intermetallic ZnAl in No. 63, zinc–aluminum anti-site defect pair, charge: 0; ML-r²SCAN; swap energy ΔE_swap for two nearby atoms 0.2 eV
Sb₅Ge₂O₁₂ in No. 12; ML-HSE; predicted E_gap 0.4 eV
K₃AsO₄ in No. 139; ML-HSE; predicted E_gap 5.0 eV
Hg₀.₅Cd₀.₅Se/AlAs₀.₅₆₂₅Sb₀.₄₃₇₅ heterostructure grown on InP(001); ML-HSE06 + spin-orbit coupling (remark: this method failed a lab check); conduction-band edge of AlAs₀.₅₆₂₅Sb₀.₄₃₇₅ above that of Hg₀.₅Cd₀.₅Se 1.4 eV
V₂Ga₅ in contact with Si(001); ML-r²SCAN; specific interfacial energy 1.1 J/m^2
Sc₂Mg₃O₆ (scandium magnesium oxide) in No. 12; ML-PBE0; predicted E_gap 6.7 eV
ordered Mg₀.₈Zn₀.₂O in No. 12, point defect N(O); ML-HSE (remark: further charges may be stable); acceptor level (0/-1) above Ev 1.9 eV
AuGa₂ in contact with Ge(111); ML-r²SCAN with HSE06 band edges (remark: this method failed a lab check); Schottky barrier height for electrons 0.7 eV
Ni₅IrN₆ (nickel iridium nitride) in No. 65; ML-r²SCAN; K0 224 GPa
Pt₃InSc₃Y₄Ba₆ in No. 59; ML-r²SCAN; E_f -0.5 eV per atom
AgCaGe₂O₆ in No. 15; ML-HSE06, on the structure from r²SCAN+U; optical dielectric constant 3.9
intermetallic Rh₂ZnSn in No. 123; ML-r²SCAN; ωp 4.9 eV
ordered RbBr₀.₅Cl₀.₅ in No. 166; ML-r²SCAN+rVV10; effective hole mass 5 m₀
PdSb₂ in contact with AlAs(001); ML-r²SCAN; specific interfacial energy 1.0 J/m^2
intermetallic Cr₆TiCu₁₂ in No. 1; ML-HSE; predicted E_gap 0.0 eV
AlGaAs₂(112) [P4̄m2] [zincblende (110)]/Ba₃SiO₅(001) [I4/mcm], fit 3; ML-r²SCAN+rVV10 (remark: this method failed a lab check); ideal work of separation (W_sep) 1.1 J/m^2